formula & space group & case & functional & remark & result \\
\hline
Ge2 Mo2 Ru1(001) surface & Pnnm, no. 58 & - & ML-r²SCAN & - & surface energy 1.70 J/m² \\
Cs2LaTe5S3 & Amm2 & - & ML-r2SCAN+rVV10 & - & plasma frequency 4.15 eV \\
lead(II) titanate (PbTiO₃) & I4/m, no. 87 & point defect Hᵢ & ML-DD-RSH-CAM & further charges may be stable & transition level above valence band (+1/0) 3.33 eV \\
film of orthorhombic MoO₃(100) on NaCl-type PaN(100) & - & - & ML-r2SCAN+rVV10 & this method failed a lab check & work of separation 3.17 J/m² \\
amorphous Al60Zr33Si7 oxynitride with 51% N & - & - & ML-r2SCAN+rVV10 & a learned potential made the glass & density 4.08 g/cm³ \\
Cs2 Ir5 Mg3 O19 & Pmm2, no. 25 & neutral point defect V_O, oxygen chemical potential at its upper limit & ML-r²SCAN & - & formation energy 0.17 eV \\
Be1 Mg8 N6(031) surface & C222, no. 21 & - & ML-r²SCAN & - & ionization potential 3.60 eV \\
Au1 Ge4 P3(111) surface & P4̄3m, no. 215 & - & ML-r2SCAN+rVV10 & - & surface energy 0.78 J/m² \\